Surrogate-model predictions

Ta₅B₆(010) [Cmmm] on KO(010) [Cmce] / ML-estimated r2SCAN+rVV10 (remark: this method failed a lab check: work of separation) / work of separation: 0.63 J/m²
LaSe(100) [Fm-3m] on CaTi₂O₄(001) [Cmcm] / ML-estimated r2SCAN+rVV10 / work of separation: 1.08 J/m²
Ti₃Se₄(11-20) [P6₃/m] on Co₂Si(101) [Pnma] / ML-estimated r2SCAN+rVV10 / work of separation: 2.23 J/m²
Pd₁₃Te₃(111) [Fd-3m] on ZrMo₂(111) [Fd-3m] / ML-estimated r2SCAN+rVV10 / work of separation: 4.98 J/m²
R3c BiAlO3(11-20) on P-43m Cu3TaS4(110) / ML-estimated r2SCAN+rVV10 / work of separation: 1.17 J/m²
Zr₃Te(100) [I-4] on Mo₂B(001) [I4/mcm] / ML-estimated r2SCAN+rVV10 / work of separation: 3.51 J/m²
P-6m2 NbN(10-12) on Fdd2 Ba3P4(010) / ML-estimated r2SCAN+rVV10 (remark: this method failed a lab check: work of separation) / work of separation: 1.95 J/m²
MoO₃(100) [Pnma] on ZrS₂(0001) [P-3m1] / ML-estimated r2SCAN+rVV10 / work of separation: 0.17 J/m²
CoSn₂(110) [I4/mcm] on SrHg(100) [Pm-3m] / ML-estimated r2SCAN+rVV10 / work of separation: 1.97 J/m²
C2 BaTi2O5(10-1) on F-43m SiGe(110) / ML-estimated r2SCAN+rVV10 / work of separation: 1.42 J/m²
P4/nmm ZrSiS(001) on R-3m LiRhO2(10-14) / ML-estimated r2SCAN+rVV10 (remark: this method failed a lab check: work of separation) / work of separation: 0.81 J/m²
HoTl(100) [Pm-3m] on YNiSb(110) [F-43m] / ML-estimated r2SCAN+rVV10 (remark: this method failed a lab check: work of separation) / work of separation: 2.32 J/m²